Surrogate-model predictions

| Crystal | Space group | Case | Theory | Remark | Result |
|---|---|---|---|---|---|
| beta-Ga₂O₃ | - | N_O–Fᵢ center | ML-predicted HSE06 | shallow levels aren't counted | charge-state transition level (+1/0) referenced to the VBM 1.6 eV |
| wurtzite GaN | - | As_Ga–Fe_Ga center | ML-estimated HSE06 | - | E_bind (neutral defects, > 0 is attractive) 0.44 eV |
| diamond-cubic C | - | interstitial zinc diffusion, doubly positive | estimated HSE06 | - | migration barrier 1.55 eV |
| 4H-SiC | P63mc | Ti on C's site next to interstitial F | ML-HSE06 | shallow levels aren't counted | charge-state transition level (0/−1) referenced to the VBM 1.58 eV |
| sinoite (N₂OSi₂) | - | C_N–Ni_Si center | surrogate HSE06 | - | E_bind (C_N⁺¹ + Ni_Si⁰ ⇌ (C_N–Ni_Si)⁺¹, > 0 is attractive) 1.63 eV |
| 2H-MoS2 | P63/mmc | B on Mo's site next to W on Mo's site | ML-HSE06 | shallow levels aren't counted | charge-state transition level (−1/−2) under the CBM 0.78 eV |
| zinc-blende GaP | - | V_Ga–Fᵢ center | ML-estimated HSE06 | - | E_bind (V_Ga⁻³ + Fᵢ⁻¹ ⇌ (V_Ga–Fᵢ)⁻⁴, > 0 is attractive) -0.8 eV |
| θ-Al₂O₃ | - | interstitial carbon diffusion, net charge 0 | ML-HSE06 | - | migration barrier 1.58 eV |
| diamond-cubic Si | - | interstitial manganese diffusion, singly negative | estimated r2SCAN | - | migration barrier 0.77 eV |
| hexagonal La₂O₃ | P3̄m1 | Re_La–Nᵢ center | ML-estimated HSE06 | - | E_bind (Re_La⁺² + Nᵢ⁺¹ ⇌ (Re_La–Nᵢ)⁺³, > 0 is attractive) 0.67 eV |
| SiO2 | P3221 | Bi migration by the interstitial mechanism, α-quartz, charge +1 | ML-HSE06 | - | migration barrier 0.61 eV |
| wurtzite ZnO | P63mc | Sr on Zn's site next to interstitial Cl | ML-estimated HSE06 | - | E_bind (neutral defects, > 0 is attractive) 0.19 eV |